Estimated by a model fitted to DFT

P6_322 Ni3N(10-11)/P-62m SrAs(10-10) junction; estimated r²SCAN+rVV10 (remark: this method failed a lab check: work of separation); W_sep: 2.45 J/m2
Pt3Sn(111) on B-ended TaB2(0001) (aluminium diboride structure); estimated r²SCAN+rVV10 (remark: this method has passed no lab check, and failed one on pairs that react); W_sep: 2.67 J/m2
Ia-3 Dy2O3(110)/P2/c ScNbO4(110) junction; estimated r²SCAN+rVV10; W_sep: 2.77 J/m2
I4/mcm Mo5Ge3(110)/Aea2 Si2CN4(100) junction; estimated r²SCAN+rVV10 (remark: this method failed a lab check: work of separation); W_sep: 2.26 J/m2
Pm-3m HoTl(110)/C2/m Ni3Sn4(100) junction; estimated r²SCAN+rVV10; W_sep: 2.68 J/m2
Ni(111)/NiSi(011) stack; estimated r²SCAN+rVV10 (remark: this method has passed no lab check, and failed one on pairs that react); W_sep: 3.9 J/m2
P6_3/mmc Nb2GaC(0001)/P-3m1 La2O2Se(0001) junction; estimated r²SCAN+rVV10 (remark: this method failed a lab check: work of separation); W_sep: 1.81 J/m2
P213 PdGa(111) on R-3m BaSiF6(11-20); estimated r²SCAN+rVV10 (remark: this method failed a lab check: work of separation); W_sep: 0.32 J/m2
Pnma Co2Si(001)/P6_3/mmc Cr2AlC(0001) junction; estimated r²SCAN+rVV10; W_sep: 5.03 J/m2
P6_3/mmc Ti2AlC(0001)/P-3m1 MgBe2N2(0001) junction; estimated r²SCAN+rVV10 (remark: this method failed a lab check: work of separation); W_sep: 3.25 J/m2
Pm-3m TiRu(111)/Pm-3m ScAl3(111) junction; estimated r²SCAN+rVV10; W_sep: 4 J/m2
Fm-3m ThSe(100)/I-42d CdSnP2(110) junction; estimated r²SCAN+rVV10 (remark: this method failed a lab check: work of separation); W_sep: 1.41 J/m2
Fm-3m La(100)/P6_3/mmc Sr(10-10) junction; estimated r²SCAN+rVV10; W_sep: 1.08 J/m2
Cmcm ScSi(010)/R-3m Bi3Se4(0001) junction; estimated r²SCAN+rVV10; W_sep: 1.8 J/m2
P6_3/mmc Mg(0001)/Pm-3m TiRu(110) junction; estimated r²SCAN+rVV10; W_sep: 2.82 J/m2
I4/mmm Mn2Au(001)/P-62m TaN(10-11) junction; estimated r²SCAN+rVV10; W_sep: 3.01 J/m2
Pm-3m LaPd3(100) on P4/mmm TiAl(110); estimated r²SCAN+rVV10; W_sep: 3.8 J/m2
Cmcm YSi(111) on P21/m ZrSe3(001); estimated r²SCAN+rVV10 (remark: this method failed a lab check: work of separation); W_sep: 1.14 J/m2
Pm-3m CsCl(100)/R-3m NaErS2(10-14) junction; estimated r²SCAN+rVV10; W_sep: 0.4 J/m2
Pm-3m ScPd3(110) on Fm-3m Cu(110); estimated r²SCAN+rVV10; W_sep: 3.3 J/m2
C2/m Al2O3(100) on I4/mmm BaO2(110); estimated r²SCAN+rVV10; W_sep: 0.77 J/m2
P6422 TaSi2(10-10) on P63/mmc Os(10-11); estimated r²SCAN+rVV10; W_sep: 5.17 J/m2
Pm-3m NiAl(110)/F-43m InP(110) junction; estimated r²SCAN+rVV10 (remark: this method failed a lab check: work of separation); W_sep: 1.67 J/m2
Pnma SrNbO3(101)/Fm-3m MgO(100) junction; estimated r²SCAN+rVV10 (remark: this method failed a lab check: work of separation); W_sep: 2.07 J/m2
Fm-3m PbSe(100)/I4/mmm Sr4P2O(001) junction; estimated r²SCAN+rVV10; W_sep: 0.81 J/m2
Fm-3m VN(100)/I4/mcm Ta2Ni(101) junction; estimated r²SCAN+rVV10; W_sep: 3.19 J/m2
P-6m2 TaN(10-11)/P6_3/mmc PtSb(10-10) junction; estimated r²SCAN+rVV10; W_sep: 2.67 J/m2
P21/m HfSe3(001) on F-43m GaN(110); estimated r²SCAN+rVV10; W_sep: 0.39 J/m2
Fm-3m ScS(100) on Pnma BaH2(100); estimated r²SCAN+rVV10 (remark: this method failed a lab check: work of separation); W_sep: 0.91 J/m2
Na(110)/CaO(110) stack; estimated r²SCAN+rVV10 (remark: this method failed a lab check: a work of adhesion's change between two substrates); W_sep: 0.84 J/m2
P63/mmc Be(0001) on Pm-3n Mo3Si(111); estimated r²SCAN+rVV10; W_sep: 3.98 J/m2
I4_1/amd HfSiO4(101)/P4_2/mnm GeO2(100) junction; estimated r²SCAN+rVV10; W_sep: 0.56 J/m2